Output of a DFT surrogate for known or invented materials (not simulated directly)

Q: What does ML-r²SCAN with HSE06 band edges give for substitutional gold on the tantalum site in monoclinic indium orthotantalate in P2/c (in the growth environment that most promotes this defect) (remark: further charges may be stable)?
A: The formation energy (EF = Eg/2) is 3.75 eV.

Task: estimate the ML-r²SCAN result for tetragonal ScGaPtIn in I4̄m2.
Answer: modulus of rigidity 40.2 GPa

Task: estimate the ML-HSE06 + spin-orbit coupling result for the AlAs₁₋ₓPₓ (x = 0.75)/AlAs₁₋ₓPₓ (x = 0.375) interface, coherently strained to (001)-oriented GaP (remark: this method failed a lab check).
Answer: band offset CBM(second layer) − CBM(first layer) 0.04 eV

Q: What does ML-r²SCAN+rVV10 give for monoclinic LuTaO₄(010) on cubic BaSnO₃(100), lattice match 3 (remark: this method failed a lab check)?
A: The work of separation is 1.28 J/m^2.

Task: estimate the ML model of the study of a defect (r²SCAN, against HSE06's band edges) result for interstitial Mg in Cu2HgSnS4 in I-42m (remark: further charges may be stable).
Answer: defect formation energy E_f (EF at midgap, most favorable chemical potentials) 2.00 eV

Task: estimate the ML-r²SCAN+rVV10 result for a RuAl(110) contact to ML BiOI.
Answer: Wad (unrelaxed) 0.70 J/m^2

Q: What does ML-r²SCAN+rVV10 give for Au(001) deposited on Mo-terminated A15-structured Mo₃Si(110) (remark: this method failed a lab check)?
A: The work of separation is 3.55 J/m^2.

Q: What does ML-vdW-DF-cx give for rhombohedral Y₃Sc₂Al₃C₄ in R3̄m?
A: The predicted band gap is 0.00 eV.

Task: estimate the ML-HSE06 result for orthorhombic CuAlHfS₄ in Cmcm.
Answer: ΔHf -1.25 eV atom⁻¹

Q: What does ML-r²SCAN with HSE06's shift give for Te₅₄Se₂₀Ga₁₉Ge₇ glass (remark: a learned potential made the glass; this method failed a lab check)?
A: The predicted E_Tauc is 0.75 eV.

Task: estimate the ML-r²SCAN result for the amorphous HfO₂–OsSr interface, with 2 O/nm² at the interface (remark: a learned potential made the glass).
Answer: W_sep (unrelaxed) 2.57 J/m^2

Task: estimate the ML-r²SCAN+rVV10 result for hexagonal MgTe(101̄0) on orthorhombic YGe₃(010) (remark: this method failed a lab check).
Answer: work of separation 1.20 J/m^2